rhombohedral BaRh2In (R-3m) | ML-DFT (r2SCAN) | ωp 3.5 eV